Approximate values from a learned model for possibly hypothetical materials (not simulated directly)

crystal & space group & case & method & remark & result \\
\hline
melt-quenched amorphous Si₅₀C₂₉N₂₁ (at.%, mass density 2.785 g cm⁻³) & - & - & ML-r2SCAN+rVV10 & a learned potential made the glass & formation energy -0.22 eV/atom \\
1L-PbI₂ in contact with rhenium (101̄0) & - & - & ML-r2SCAN+rVV10 & - & unrelaxed work of separation 0.66 J/m² \\
C₂₀H₂₂MnN₁₂O₄ & #2 & - & ML-r2SCAN+rVV10 & - & mean electron effective mass 7.5 m_e \\
interface between vanadium (110) and K-terminated cubic perovskite-type potassium magnesium fluoride (001) & - & - & ML-r2SCAN+rVV10 with HSE06 band edges & - & electron barrier 3.02 eV \\
tetragonal NbIr (100) on a tetragonal digallium pentatelluride (121) substrate & - & - & ML-r2SCAN+rVV10 & this method failed a lab check & work of separation 2.90 J/m² \\
Rb7Pa4HfF44 & P1 & - & ML-r2SCAN meta-GGA & - & formation energy -3.07 eV/atom \\
Nb₂Mn₃Sc₃ & #71 & - & ML-r2SCAN meta-GGA & - & formation energy 0.02 eV/atom \\
BiScO3/Ba0.5Ca0.5Zr0.25Hf0.75O3 on KTaO3(001) & - & - & an ML model of a dielectric-dependent hybrid+SOC & this method failed a lab check & hole barrier from the first layer into the second 1.32 eV \\
AlGaAs₂ (001) with a palladium hydride overlayer & - & - & ML-r2SCAN meta-GGA & - & interface energy -0.09 J/m² \\
La₆Sc₂Mn₃Ga₁₈Au₉ & #115 & - & ML-r2SCAN meta-GGA & - & plasma frequency 2.77 eV \\
NaHoCl₄ & #2 & - & ML-HSE06 hybrid DFT & 4f levels left out & predicted band gap 6.03 eV \\
HfPd4In6 & P-6m2 & - & ML-r2SCAN meta-GGA & - & bulk modulus 109 GPa \\
YSnI & P-3m1 & - & ML-r2SCAN meta-GGA & - & formation energy -1.08 eV/atom \\
Ca₃Cr₂O₉ & #11 & oxygen vacancy & ML-DD-RSH-CAM & further charges may be stable & transition level above valence band (0/-1) 5.04 eV \\
Hg0.1875Zn0.8125S0.75Te0.25/Cd0.125Mg0.875S on In0.25Ga0.75As(110) & - & - & ML-HSE06+SOC & this method failed a lab check & hole barrier from the first layer into the second 1.59 eV \\
Ir₂Si₅ & #15 & (100) face & ML-r2SCAN meta-GGA & - & work function 4.77 eV \\
HgZn₄Te₅ & #82 & - & ML-HSE06 hybrid DFT & - & predicted band gap 1.78 eV \\
Rh(001) on LaGaO3(010) (orthorhombic perovskite structure) & - & - & ML-r2SCAN+rVV10 with HSE06 band edges & - & electron barrier 3.01 eV \\
amorphous As56Sr26Al18 oxide & - & - & ML-r2SCAN meta-GGA & a learned potential made the glass & formation energy -2.48 eV/atom \\
NaCa₃In₄CuPd & #3 & - & ML-r2SCAN meta-GGA & - & bulk modulus 45.6 GPa \\
amorphous As39Sb20Te28Se13 & - & - & ML-r2SCAN+rVV10 & a learned potential made the glass & Young's modulus 21.8 GPa \\
Th₃PO₆ & #146 & neutral oxygen vacancy, oxygen-rich environment & ML-r2SCAN meta-GGA & - & formation energy 6.46 eV \\
1L-PtS₂ in contact with copper (110) & - & - & ML-r2SCAN+rVV10 & - & unrelaxed work of separation 1.43 J/m² \\
film of largely disordered Al₃Mg on amorphous zirconia & - & - & ML-r2SCAN meta-GGA & a learned potential made the glass & unrelaxed work of separation 2.28 J/m² \\
Ra3Si2O7 & Cmc21 & - & ML-r2SCAN meta-GGA & - & static dielectric constant 13.2 \\
skutterudite CeOs₄As₁₂ & - & - & ML-r2SCAN meta-GGA & - & shear modulus 98 GPa \\
Ca₂LaGa₂SnSe₈ & #1 & nickel-on-tin substitution & ML-HSE06 hybrid DFT & further charges may be stable & transition level above valence band (0/-1) 0.37 eV \\
amorphous Mo69B31 & - & - & ML-r2SCAN meta-GGA & a learned potential made the glass & density 8.97 g/cm³ \\
glassy Si–Mg–Ti–O (29.1 at.% Si, 3.8 at.% Mg, 1.7 at.% Ti and 65.4 at.% O) & - & - & an ML model of a learned potential & - & density 2.25 g/cm³ \\
Nb₁₅Mo & #65 & - & ML-r2SCAN meta-GGA & - & bulk modulus 178 GPa \\
YMgAlSe₄ & #74 & vanadium-on-magnesium substitution & ML-HSE06 hybrid DFT & further charges may be stable & transition level above valence band (+1/0) 0.69 eV \\
ZnSn₂ & #140 & (100) face & ML-r2SCAN meta-GGA & - & adsorption energy of H by r2SCAN 0.44 eV \\